Surrogate-model predictions

crystal & symmetry & case & method & result \\
\hline
α-Al2O3 & - & complex of a Be_Al substitution and Si at an O site & ML-estimated HSE06 & binding energy (positive if they attract) (Fermi level at the conduction band's bottom) -0.31 eV \\
Si2N2O & Cmc21 & Cr at an interstitial site in the first coordination shell of Ni at an interstitial site & ML-predicted HSE06 & binding energy at E_F = mid-gap 0.63 eV \\